- V3Co4Al8 intermetallic (space group Pm-3m): ML-r²SCAN estimated band gap 0.0 eV
- La9Te2As4P3 (space group P1): ML-r²SCAN+rVV10 estimated band gap 0.0 eV
- CdZr4N3 (space group P63/mmc): ML-r²SCAN estimated band gap 0.0 eV
- Ca3As4Zn2 (space group C2/m): ML-r²SCAN estimated band gap 0.0 eV
- UPtAs2 (uranium platinum arsenide) (space group P4/nmm): ML-r²SCAN estimated band gap 0.0 eV
- Nb3CdSeO4 (space group P1): ML-r²SCAN estimated band gap 0.0 eV
- AgNi2F5 (silver nickel fluoride) (space group P3m1): ML-r²SCAN estimated band gap 1.7 eV
- TaCo2C3 (space group Pnma): ML-r²SCAN estimated band gap 0.0 eV
- Cs4RbI5 (space group Immm): ML-r²SCAN+rVV10 estimated band gap 4.4 eV
- La4Lu2Mn3Zr9 (space group C2): ML-r²SCAN estimated band gap 0.0 eV
- RbTlMgF4 (rubidium thallium magnesium fluoride) (space group I4mm): ML-r²SCAN estimated band gap 4.7 eV
- SrThOs4Si4 (strontium thorium osmium silicide) (space group P4/mmm): ML-r²SCAN estimated band gap 0.0 eV
- Cr7ReN16 (space group P-6m2): ML-r²SCAN estimated band gap 0.0 eV
- Ge3La7Ga2 (space group R-3m): ML-r²SCAN estimated band gap 0.0 eV
- Sc3Si (scandium silicide) (space group Pm-3m): ML-r²SCAN estimated band gap 0.0 eV
- CdBiAs (space group P3m1): ML-r²SCAN+rVV10 estimated band gap 0.0 eV
- Sc4O5F3 (space group P-1): ML-r²SCAN+U estimated band gap 3.3 eV
- LaRhIrGa intermetallic (space group Pmmm): ML-r²SCAN estimated band gap 0.0 eV
- La8Zn3HgSe16 (space group I-42d): ML-r²SCAN+rVV10 estimated band gap 1.6 eV
- RhBaAu4 intermetallic (space group P4/mmm): ML-r²SCAN estimated band gap 0.0 eV
- CrMn2Ru5 intermetallic (space group Cm): ML-GGA-PBEsol estimated band gap 0.0 eV
- ordered LaMg0.75Zn0.25 (space group Pmm2): ML-r²SCAN estimated band gap 0.0 eV
- AgGaSnO2 (silver gallium tin oxide) (space group Pca21): ML-r²SCAN+rVV10 estimated band gap 0.0 eV
- La8YMg2 intermetallic (space group C2/m): ML-r²SCAN estimated band gap 0.0 eV
- Ba5Sb2OSe (space group P4/mmm): ML-r²SCAN+rVV10 estimated band gap 0.8 eV
- C2H7BaO8P (space group P21/c): ML-r²SCAN+rVV10 estimated band gap 5.4 eV
- HfZrCTe (space group P-6m2): ML-r²SCAN estimated band gap 0.0 eV
- Sr3CuU2O9 (strontium copper uranium oxide) (space group P-3m1): ML-r²SCAN estimated band gap 0.2 eV
- Zn5Ni2N5 (zinc nickel nitride) (space group P-3m1): ML-r²SCAN estimated band gap 0.0 eV
- Li5V9Cr3O30 (lithium vanadium chromium oxide) (space group Pmmm): ML-r²SCAN estimated band gap 0.0 eV
- La2RhIn3 (space group Pmm2): ML-r²SCAN estimated band gap 0.0 eV
- La4CrBi2 (space group C222): ML-r²SCAN+rVV10 estimated band gap 0.0 eV